Approximate values from a learned model for materials that may not exist.

ML-HSE06 hybrid DFT predicts that Al$_{2}$SiCN$_{2}$ (Cmc2$_{1}$, orthorhombic) has a predicted energy gap of 4.81 eV.

ML-GW (G0W0@r2SCAN+U) predicts that barium calcium manganese oxide (BaCaMn$_{2}$O$_{5}$) (P4/mmm, tetragonal) has a predicted energy gap of 2.60 eV.

ML-r2SCAN with HSE06 band edges predicts that a vacancy on the Ga sublattice in AlGaTeO$_{6}$ (P-31c, trigonal) (in the growth that favours it most) (remark: further charges may be stable) has a formation energy for E$_{F}$ in the middle of the band gap of 6.01 eV.

ML-r2SCAN+rVV10 gives a-Ba$_{19.3}$Al$_{14.5}$Bi$_{10.1}$O$_{56.1}$ (remark: a learned potential made the glass) a Young's modulus (Y) of 46.6 GPa.

ML-r2SCAN meta-GGA predicts that In$_{18}$Si$_{11}$C (P312, trigonal) has a formation enthalpy of 0.11 eV atom⁻¹.

ML-r2SCAN+rVV10 predicts that Sr$_{2}$Cu intermetallic (C2/m, monoclinic) has a bulk modulus B of 17.1 GPa.

ML-r2SCAN+U+rVV10 predicts that Zn2MnSnO6 (R3) has a bulk modulus B of 203 GPa.

ML-r2SCAN+rVV10 with HSE06 band edges gives the CdS (10-10) [P6$_{3}$mc]/CuGaS$_{2}$ (103) [I-42d] interface, fit 3 a valence band offset ΔE$_{v}$ (positive if lower in CuGaS$_{2}$) of -0.88 eV.